amorphous Sc2O3-SiO2 (43.9 mol% Sc2O3, balance SiO2) was studied in ML-HSE06 hybrid DFT (remark: a learned potential made the glass), where its estimated Eg (with band tails) equals 5.5 eV.
amorphous As61S39 was studied in an ML model of a learned potential, where its specific mass equals 3.5 g/cm3.
amorphous Al0.36Si0.31Mg0.17Zr0.16OxNy (N/(N+O) = 0.17) was studied in ML-r²SCAN+rVV10 (remark: a learned potential made the glass), where its formation energy relative to the pure elements equals -2.8 eV per atom.
Within ML-r²SCAN+rVV10 with HSE06 band edges, a chlorine self-interstitial (Cl_i) in Fr2SeCl6 in #225 (remark: further charges may be stable) is found to have an acceptor level (−1/0) above Ev of 2.0 eV.
Within ML-r2SCAN meta-GGA, Sr6Al16In5Ag3 in Pm-3n is found to have an estimated band gap Eg of 0.0 eV.
Within ML-r2SCAN meta-GGA, the (1 0 0) surface of MoMg3N4 in #215 is found to have a surface energy per unit area of 1.9 J/m².
Within ML-HSE06 hybrid DFT, the (01-12) surface of Hg2Te in P3121 (from the bulk band edges) is found to have an E_vac − E_VBM of 5.0 eV.
Within ML-r2SCAN meta-GGA, amorphous Si64Nb36 oxide (remark: a learned potential made the glass) is found to have a static dielectric constant of 7.2.
Within ML-r2SCAN meta-GGA, Cu2AuGe4 in C2/m is found to have a plasma frequency of 6.3 eV.
an AlAsSb (Sb fraction 0.75)/AlAsSb (Sb fraction 0.9375) heterostructure (substrate: GaSb(001)) was studied in ML-HSE06 + SOC (remark: this method failed a lab check), where its ΔEc (AlAs0.0625Sb0.9375 relative to AlAs0.25Sb0.75) equals 0.2 eV.
The (0001) surface of Nb4VTe2Se6 in #194 was studied in ML-DFT (PBEsol), where its surface energy per unit area equals 0.7 J/m².
Within ML-r²SCAN+rVV10, the (0 1 0) surface of Nb6Sr14O29 in #1 (from the bulk band edges) is found to have an E_vac − E_VBM of 4.0 eV.
Within ML-r²SCAN+rVV10, C20H20MnCl6O10 in #2 is found to have an estimated band gap Eg of 2.0 eV.
amorphous In2O3-SnO2-P2O5 (43.8 mol% SnO2 and 12.5 mol% P2O5, balance In2O3) was studied in ML-r²SCAN+rVV10 (remark: a learned potential made the glass), where its modulus of elasticity in tension equals 100 GPa.
Within ML-r2SCAN meta-GGA, amorphous HfO2 with a crystalline CuRh overlayer (remark: a learned potential made the glass; this method failed a lab check) is found to have an effective work function of 4.8 eV.
Within ML-DD-RSH-CAM, S on K's site in KNaAgPS4 in I-4 (remark: further charges may be stable) is found to have a donor level (0/+1) above Ev of 0.9 eV.
Within ML-r2SCAN meta-GGA, Al6B in #63 is found to have an estimated band gap Eg of 0.0 eV.
Within ML-r2SCAN meta-GGA, Co45Sc4Y6Si5 in #15 is found to have an estimated band gap Eg of 0.0 eV.
Within ML-r²SCAN+rVV10 with HSE06 band edges, the ZrSiSe–1L ZrS2 interface (remark: this method failed a lab check) is found to have an electron injection barrier of 0.3 eV.
Al3AgRb2Si3O12 in #9 was studied in ML-r2SCAN meta-GGA, where its average LTC at 300 K excluding isotope scattering, from r2SCAN Boltzmann transport calculations equals 1.2 W m⁻¹ K⁻¹.
Ni3Se8 in R-3 was studied in ML-r2SCAN meta-GGA, where its bulk resistivity at room temperature equals 62 μΩ cm.
Within ML-r2SCAN meta-GGA, TcO2 (technetium dioxide) in #60 is found to have a modulus of rigidity (G) of 113 GPa.
The (110) surface of LaFe2SiN in Cmcm was studied in ML-r2SCAN meta-GGA, where its workfunction equals 2.4 eV.
Within ML-r²SCAN+rVV10, amorphous SiO2-ZrO2-Al2O3-B2O3 (24.6 mol% ZrO2, 11.1 mol% Al2O3 and 5.8 mol% B2O3, balance SiO2) (remark: a learned potential made the glass) is found to have a formation energy relative to the pure elements of -3.1 eV per atom.